{"formula": "V4MnLiOF17", "sg": "P42nm", "xc": "ML-r²SCAN+U+rVV10 shifted to the HSE06 gap", "index of refraction at 589 nm": 1.74}
{"formula": "Cs2CrS3", "sg": "C2/c", "xc": "ML-r²SCAN+rVV10", "J_s [T]": 0.128}
{"formula": "HSbO3", "sg": "P212121", "case": "(001) face, from the bulk band edges", "xc": "ML-HSE06", "electron affinity (EA) [eV]": 5.81}
{"formula": "Fe2CoAg9Te3Rh18", "sg": "R-3m", "xc": "ML-r2SCAN", "density of states at the Fermi level [per eV per atom]": 0.66}
{"formula": "amorphous Ta0.9Sr0.1O2.35", "xc": "ML-r²SCAN+rVV10", "remark": "a learned potential made the glass", "mean cation coordination number": 5.86}
{"formula": "SnZn3Ba2", "sg": "Immm", "xc": "ML-r2SCAN", "optical absorption per unit volume of a small spherical particle in water between 700 and 1350 nm [μm²/μm³]": 6.42}
{"formula": "AlKRb2H6", "sg": "Fm-3m", "xc": "ML-HSE06", "predicted smallest direct band-gap energy E_g,dir [eV]": 4.07}
{"formula": "AlNaH4", "sg": "P21/c", "xc": "ML-r2SCAN", "E_g (r2SCAN, no SOC) [eV]": 5.35}
{"formula": "WAl4Sc2O12", "sg": "R-3", "case": "at 300 K", "xc": "ML-r2SCAN", "mode-heat-capacity-weighted average anharmonic linewidth as a percentage of frequency": 1.54}
{"formula": "MnP4", "sg": "Cc", "case": "hydrogen in an interstitial position (H_i)", "xc": "ML-r²SCAN with HSE06 band edges", "remark": "further charges may be stable", "(+/0) charge transition level below the CBM [eV]": 0.73}
{"formula": "Al2InP3", "sg": "Cc", "case": "scandium in an interstitial position (Sc_i)", "xc": "ML-r²SCAN, against HSE06's band edges", "depth of the deepest CTL from the closest band edge [eV]": 0.67}
{"formula": "AlDy3B", "sg": "Pm-3m", "xc": "ML-r2SCAN", "phonon free energy at 200 K [meV/atom]": 0.3}
{"formula": "Cu2B2S5", "sg": "Cmcm", "xc": "ML-r2SCAN", "elastic modulus c12 [GPa]": 26}
{"formula": "Au4SrSc5", "sg": "Cm", "xc": "ML-r2SCAN", "imaginary part of the interband dielectric function at 0.75 eV": 45.5}
{"formula": "Cr7Cl9", "sg": "P31", "xc": "ML-r²SCAN+rVV10", "density-of-states mass m_d* for holes [m0]": 11.1}
{"formula": "GdCrO2", "sg": "Pmmn", "xc": "ML-r2SCAN", "net spin moment [μB/atom]": 0.000}
{"formula": "In3Sc6Zr8Se5", "sg": "I4mm", "xc": "ML-r2SCAN", "electrical resistivity times electron MFP [×10⁻¹⁶ Ω m²]": 30.3}
{"formula": "AgSbS2", "sg": "Cm", "xc": "ML-r²SCAN shifted to the HSE06 gap", "birefringence at 589 nm": 0.99}
{"formula": "In5PtY3", "sg": "P-62m", "xc": "ML-r2SCAN", "v_t [km/s]": 2.48}
{"formula": "AuPd5Te", "sg": "P4/mmm", "xc": "ML-r2SCAN", "Re ε_r at 633 nm wavelength": -7.5}
{"formula": "MoV2", "sg": "Fmmm", "xc": "ML-r2SCAN", "λ at the reflectance dip [nm]": 408}
{"formula": "Ru3MnGe8", "sg": "P4/mmm", "xc": "ML-r2SCAN", "unscreened free-carrier plasma energy ħω_p [eV]": 2.33}
{"formula": "KSbAs2O8", "sg": "P-3", "xc": "ML-r2SCAN", "electron effective mass for density of states calculations [m0]": 0.68}
{"formula": "MoCoYNaO6", "sg": "P21", "xc": "ML-r²SCAN+U and HSE06", "max. longitudinal piezo coefficient d [pC/N]": 4.6}